P21/c MoO2(10-1) on Cmcm TiSi2(001) by ML-r2SCAN+rVV10 (remark: this method failed a lab check) -> ideal work of separation 2.06 J m⁻²
InCr5S8 (Pmm2, orthorhombic), at 300 K by ML-r²SCAN -> isotopically pure lattice thermal conductivity 3.5 W m⁻¹ K⁻¹
Ge24Sb14Te28S34 glass (at.%) by ML-r2SCAN+rVV10 (remark: a learned potential made the glass) -> elastic modulus (E) 20.7 GPa
Cd2ZnSe2S (Cmc21, orthorhombic), Cu_Zn by ML-r2SCAN+rVV10 with HSE06 band edges (remark: further charges may be stable) -> (−1/0) charge transition level above the VBM 1.09 eV
Ge29Te37S34 glass (at.%) by ML-r2SCAN with HSE06's shift (remark: a learned potential made the glass; this method failed a lab check) -> predicted band gap energy by the Tauc method 0.90 eV
C6H8N2O2 (P21/c, monoclinic) by ML-r2SCAN+rVV10 -> effective mass (holes) 4.8 m₀
MnAgO4(110) surface (I41md, tetragonal) by ML-r2SCAN+U -> surface energy 0.61 J m⁻²
CoSr on a-ZrO2 by ML-r²SCAN (remark: a learned potential made the glass) -> unrelaxed interfacial separation energy per unit area 2.62 J m⁻²
Sc2ZrAl (Imm2, orthorhombic) by ML-r²SCAN -> plasma frequency 3.06 eV
C57Si32N11 glass (2.712 g/cm3) by ML-r2SCAN+rVV10 (remark: a learned potential made the glass) -> formation energy per atom (E_form) 0.20 eV atom⁻¹
KNb0.25Ta0.75O3/KSb0.5Ta0.5O3 interface grown on SrTi0.5Ge0.5O3(001) by an ML model of a dielectric-dependent hybrid+SOC (remark: this method failed a lab check) -> conduction band offset ΔEc (positive if lower in KTa0.75Nb0.25O3) 1.54 eV
amorphous SiO2/HfO2 gate stack with 50% Ba–50% La oxide dipole layer by ML-r²SCAN (remark: a learned potential made the glass; this method failed a lab check; the HfO2 is largely crystalline) -> gate threshold voltage shift -1.063 V
Ti4P3/β-Ga2O3(010) Schottky contact by ML-r²SCAN -> interfacial energy σ -0.16 J m⁻²
β-AlGaO3/β-Al0.75In0.5Ga0.75O3 interface grown on β-Al0.25Ga1.75O3(001) by an ML model of a dielectric-dependent hybrid+SOC (remark: this method failed a lab check) -> conduction band offset ΔEc (positive if lower in β-AlGaO3) -0.90 eV
HfTi2Zn5Ge2AsN9 (Pmn21, orthorhombic) by ML-HSE -> predicted Eg 2.26 eV
FeNbO4 (Pna21, orthorhombic), (Fe_Nb + Nb_Fe) defect complex, charge: 0 by ML-r2SCAN+rVV10 -> antisite pair formation energy (nearby sites) 0.84 eV
ZnCdS2 (Pna21), (110) surface by ML-r²SCAN -> IP 6.26 eV
Na2Pt(OH)6 (P-3, trigonal) by ML-HSE -> predicted Eg 4.48 eV
Hf0.51La0.29Sc0.2O0.39N0.91 glass by ML-r2SCAN+rVV10 (remark: a learned potential made the glass) -> ρ 7.70 g/cm^3
Cr3Si-type Nb3Sb(221) surface by ML-r²SCAN -> work function φ 3.81 eV
ordered Ba1.5Sr0.5ZnWO6 (R3m, rhombohedral), La_Ba, in the growth that favours it most by ML-r2SCAN with HSE06 band edges (remark: further charges may be stable) -> formation energy for EF in the middle of the band gap -0.92 eV
amorphous Hf77Mg23 oxynitride with 29% N by ML-r²SCAN (remark: a learned potential made the glass) -> zero-frequency dielectric constant 20.7
PbMg8Ni8Mn15Se32 (P-4) by ML-HSEsol -> formation energy per atom -0.91 eV atom⁻¹
ordered CdTe0.75Se0.25(001) surface (I-42m, tetragonal) by ML-r²SCAN -> IP 5.51 eV
largely disordered Lu3Nb on a-HfSiO4 by ML-r²SCAN (remark: a learned potential made the glass) -> unrelaxed interfacial separation energy per unit area 3.92 J m⁻²
C17H12N2O (P-1, triclinic), O_i diffusion, path: the easiest by ML-HSE06 on a learned potential's paths -> migration energy barrier 0.83 eV
Al0.8Si0.12Ta0.08O1.13N0.34 glass by ML-r2SCAN+rVV10 (remark: a learned potential made the glass) -> ρ 3.76 g/cm^3
Li2GeSe2 (P3m1) by ML-r2SCAN+rVV10 -> average electron effective mass 0.30 m₀
ErMoO4Br (C2/m, monoclinic), Er_Mo by ML-HSE (remark: further charges may be stable; 4f levels left out) -> (0/+1) charge transition level above the VBM 0.34 eV
MnAl5Cu2Ni13 (I41/acd, tetragonal) by ML-r²SCAN -> shear elastic modulus 86 GPa
amorphous SiO2/HfO2 gate stack with 75% Nb–25% Na oxide dipole layer by ML-r²SCAN (remark: a learned potential made the glass; this method failed a lab check; the HfO2 is largely crystalline) -> gate threshold voltage shift -0.650 V
GaYN2 (I-42d), neutral Y vacancy, Y-rich by ML-r²SCAN -> E_f 8.48 eV